Task: estimate the ML-DFT-r2SCAN result for the (100) surface of Zr3Sc4Co15C18 (C2/m).
Answer: adsorption energy of F by r2SCAN -2.04 eV